Values estimated by a neural network for possibly hypothetical materials (not calculations)

We ran ML-r2SCAN+U on NaHfI4Br2 (C2) and found that its effective mass of electrons is 3.9 m_0.

We ran ML-r²SCAN on La2Er3Hg5Ge5 (Cm, no. 8) and found that its electron-phonon resistivity at 300 K is 90 micro-ohm cm.

We ran ML-r2SCAN with HSE06 band edges on Li on Ca's site in BaCa(CO3)2 (P321) (in the growth that favours it most) (remark: further charges may be stable) and found that its formation energy with the Fermi level at midgap is -0.31 eV.

We ran ML-r2SCAN with hybrid band edges on amorphous Nb0.7Al0.3O2.2 on monolayer MoSe2 (remark: a learned potential made the glass; this method failed a lab check) and found that its ΔE_c (Nb0.7Al0.3O2.2 relative to MoSe2) is 0.23 eV.

We ran ML-r2SCAN on a learned potential's paths on copper vacancy hopping in copper germanium selenide (Imm2, no. 44) (path: the easiest) and found that its E_mig is 0.77 eV.

We ran ML-HSE06 + SOC on InGaAs (87.5% In)/InAlP (37.5% In) on a (001) MgS0.3125Te0.6875 substrate (remark: this method failed a lab check) and found that its conduction-band edge of In0.375Al0.625P above that of In0.875Ga0.125As is 0.76 eV.

We ran ML-r2SCAN with HSE06 band edges on C_N in Hf2N2S (Immm, no. 71) (remark: further charges may be stable) and found that its donor level (+/0) above E_v is 0.52 eV.

When amorphous Si71Ti21Al8 oxide is calculated with ML-r2SCAN+rVV10 (remark: a learned potential made the glass), the material density is 2.46 g/cm3.

When Ge61As39 glass (at.%) is calculated with ML-r2SCAN+D3 (remark: a learned potential made the glass), the predicted band gap (tail states excluded) is 1.30 eV.

We ran ML-r2SCAN with HSE06 band edges on Zn vacancy in La2ZnTiO6 (P21/c) (in the growth that favours it most) (remark: further charges may be stable) and found that its formation energy with the Fermi level at midgap is 0.24 eV.

When KNa2AsO4 (I-42m, no. 121) (temperature: 300) is calculated with ML-r²SCAN, the κ_L (avg., isotopically pure, 300 K, r2SCAN-BTE) is 2.28 W/(m·K).

We ran ML-r²SCAN on Co alloyed with Cl (T = 750 K) and found that its free energy change per solute atom on segregation from the bulk to grain boundaries is -1.22 eV.

When largely disordered NiSr on amorphous HfO2 with 7 O/nm² between them is calculated with ML-r²SCAN (remark: a learned potential made the glass), the work of separation with slabs frozen at the interface geometry is 2.90 J m-2.

When neutral Vac_Cu in Cu3Ga3Al (P-3m1, no. 164) (Cu-rich regime) is calculated with ML-r²SCAN, the ΔE_f is 0.35 eV.

When LiBeBO3(111) surface (P-1, no. 2) is calculated with ML-r²SCAN, the surface energy σ is 0.72 J m-2.

We ran ML-r²SCAN on Sc2Ag2P3 (C2/m, no. 12) and found that its shear modulus of elasticity is 44.8 GPa.